Surrogate-model predictions

β-Ga2O3 (C2/m), Cd on Ga's site next to interstitial Mn by surrogate HSE -> association energy (energy released on pairing) for E_F = E_v + E_g/2 1.08 eV
alpha-quartz SiO2 (P3221), Al on Si's site next to Na on Si's site by ML-HSE -> association energy (energy released on pairing) for Al(Si)′ + Na(Si)′′ -> (Al(Si)–Na(Si))′′′ -0.99 eV
α-quartz GeO2 (P3121), Al on Ge's site next to Cd on Ge's site by ML-estimated HSE -> association energy (energy released on pairing) for neutral defects 1.09 eV
zinc-blende GaAs (F-43m), Hf on Ga's site next to Lu on Ga's site by estimated HSE -> association energy (energy released on pairing) for Hf(Ga)• + Lu(Ga)× -> (Hf(Ga)–Lu(Ga))• 0.03 eV
m-HfO₂, substitutional Te on the O site complexed with substitutional In on the Hf site by estimated HSE -> association energy (energy released on pairing) for In(Hf)′ + Te(O)′ -> (In(Hf)–Te(O))′′ 0.6 eV
theta-Al₂O₃, substitutional Zn on the Al site complexed with substitutional Zn on the Al site by estimated HSE -> association energy (energy released on pairing) for neutral defects 0.4 eV
wurtzite GaN, substitutional Li on the Ga site complexed with substitutional Cl on the N site by ML-HSE -> association energy (energy released on pairing) for Cl(N)•• + Li(Ga)′′ -> (Cl(N)–Li(Ga))× 2.93 eV
wurtzite BeO, substitutional Mg on the Be site complexed with substitutional Ga on the O site by surrogate HSE -> association energy (energy released on pairing) for neutral defects 0.83 eV